Estimated by a model fitted to DFT

HfO2 (space group Pca21), F on O's site next to interstitial Na
functional: ML-estimated DFT-HSE06
binding energy (energy cost of separating the pair) for F$_{O}^{+}$ + Na$_{i}^{+}$ ⇌ (F$_{O}$-Na$_{i}$)$^{2+}$: -0.14 eV